# Machine-learning estimates for real and hypothetical materials (not simulated directly)

ML-r2SCAN on a learned potential's paths gives Ca interstitial migration in B3 calcium oxide (ion charge: 2, path: the easiest) a barrier height for migration of 0.93 eV.
ML-r2SCAN on a learned potential's paths predicts that Cd migration by the interstitial mechanism in CdCu3S4 [R3m] (charge: 2, path: the easiest) has a barrier height for migration of 0.27 eV.
ML-r2SCAN on a learned potential's paths gives Nb diffusion via vacancies in Nb<sub>5</sub>Pt<sub>3</sub> [I4/mcm] (path: the easiest) a barrier height for migration of 0.80 eV.
ML-r2SCAN on a learned potential's paths gives Au migration by the vacancy mechanism in Au [Fm-3m] (path: the easiest) a barrier height for migration of 0.54 eV.
ML-r2SCAN on a learned potential's paths predicts that Bi diffusion via vacancies in BiSc<sub>16</sub>Ge<sub>15</sub>O<sub>56</sub> [R-3m] (ion charge: 2, path: the easiest) has a barrier height for migration of 3.28 eV.
ML-r2SCAN on a learned potential's paths predicts that cobalt interstitial migration in HoCo2Ge2 [I4/mmm, no. 139] (path: the easiest) has a barrier height for migration of 1.04 eV.
ML-r2SCAN on a learned potential's paths gives Mg diffusion via vacancies in ScMgIrSn [F-43m] (path: the easiest) a barrier height for migration of 0.90 eV.
ML-r2SCAN on a learned potential's paths gives Sr migration by the vacancy mechanism in SrLa2B10O19 [C2] (charge: 2, path: the easiest) a barrier height for migration of 3.47 eV.
ML-r2SCAN on a learned potential's paths predicts that O diffusion via vacancies in CuRuO<sub>3</sub> [P1] (path: the easiest) has a barrier height for migration of 1.26 eV.
ML-r2SCAN on a learned potential's paths gives Si migration by the vacancy mechanism in Mn2CrSi3 [C2221] (path: the easiest) a barrier height for migration of 0.65 eV.
ML-HSE06 on a learned potential's paths predicts that Au migration by the interstitial mechanism in Rb3Ac2AuS4 [P21/c] (charge: 1, path: the easiest) has a barrier height for migration of 0.51 eV.
ML-HSE06 on a learned potential's paths gives Sr diffusion via vacancies in Sr<sub>5</sub>Bi<sub>8</sub> [C2/m] (ion charge: 2, path: the easiest) a barrier height for migration of 0.98 eV.
ML-r2SCAN on a learned potential's paths predicts that Cu interstitial migration in Rh<sub>2</sub>CuSn [Fm-3m] (path: the easiest) has a barrier height for migration of 0.46 eV.
ML-HSE06 on a learned potential's paths gives Ca migration by the vacancy mechanism in CaCrFe4O10 [P4/ncc] (charge: 2, path: the easiest) a barrier height for migration of 2.19 eV.
ML-HSE06 on a learned potential's paths gives In migration by the vacancy mechanism in InCrO3 [P21/c] (charge: 3, path: the easiest) a barrier height for migration of 1.88 eV.
ML-r2SCAN on a learned potential's paths gives C interstitial migration in ZrC (zirconium carbide) [Fm-3m] (path: the easiest) a barrier height for migration of 0.63 eV.
ML-r2SCAN+U on a learned potential's paths gives La diffusion via vacancies in LaMoO<sub>3</sub> [Pnma] (ion charge: 3, path: the easiest) a barrier height for migration of 2.99 eV.
ML-r2SCAN on a learned potential's paths gives Y diffusion via vacancies in Y<sub>6</sub>In<sub>2</sub>S [Fm-3m] (path: the easiest) a barrier height for migration of 0.78 eV.
ML-HSE06 on a learned potential's paths gives O diffusion via vacancies in BaCa<sub>7</sub>Ti<sub>5</sub>O<sub>18</sub> [Pnma] (ion charge: -2, path: the easiest) a barrier height for migration of 0.59 eV.
ML-r2SCAN on a learned potential's paths gives O diffusion via vacancies in Sr<sub>2</sub>S<sub>5</sub>O<sub>9</sub> [P4/mmm] (path: the easiest) a barrier height for migration of 0.65 eV.
ML-r2SCAN on a learned potential's paths gives Al migration by the interstitial mechanism in AlN [P63mc] (charge: 3, path: the easiest) a barrier height for migration of 1.60 eV.
ML-r2SCAN on a learned potential's paths predicts that Te migration by the vacancy mechanism in HfZrCTe [P-6m2] (path: the easiest) has a barrier height for migration of 2.21 eV.
ML-r2SCAN on a learned potential's paths gives B migration by the vacancy mechanism in SmNiB4 [Pbam] (path: the easiest) a barrier height for migration of 1.67 eV.
ML-r2SCAN on a learned potential's paths predicts that S diffusion via vacancies in Y<sub>4</sub>ZnC<sub>2</sub>S [P-6m2] (path: the easiest) has a barrier height for migration of 2.43 eV.
ML-r2SCAN on a learned potential's paths gives Mg diffusion via vacancies in Nd<sub>6</sub>Mg<sub>23</sub>C [Fm-3m] (path: the easiest) a barrier height for migration of 0.50 eV.
ML-r2SCAN on a learned potential's paths predicts that N diffusion via vacancies in WN (tungsten mononitride) [P-6m2] (path: the easiest) has a barrier height for migration of 1.51 eV.
ML-r2SCAN on a learned potential's paths predicts that Ti diffusion via vacancies in Ca<sub>4</sub>Ti<sub>3</sub>Al<sub>5</sub>V<sub>3</sub> [Fd-3m] (path: the easiest) has a barrier height for migration of 1.23 eV.
ML-r2SCAN on a learned potential's paths gives O diffusion via vacancies in Zn<sub>2</sub>ThO<sub>4</sub> [P4<sub>3</sub>22] (ion charge: -2, path: the easiest) a barrier height for migration of 0.64 eV.
ML-r2SCAN on a learned potential's paths gives O diffusion via vacancies in U<sub>3</sub>Cu<sub>3</sub>Sb<sub>2</sub>O<sub>17</sub> [Cc] (ion charge: -2, path: the easiest) a barrier height for migration of 0.76 eV.
ML-r2SCAN on a learned potential's paths predicts that O migration by the vacancy mechanism in PbO2 [P42/mnm] (charge: -2, path: the easiest) has a barrier height for migration of 0.84 eV.
ML-HSE06 on a learned potential's paths gives Gd diffusion via vacancies in Gd<sub>3</sub>Nd<sub>5</sub>O<sub>12</sub> [Ia-3d] (ion charge: 3, path: the easiest) a barrier height for migration of 2.48 eV.
ML-r2SCAN on a learned potential's paths gives Co interstitial migration in YCo<sub>2</sub>B [P6<sub>2</sub>22] (path: the easiest) a barrier height for migration of 0.60 eV.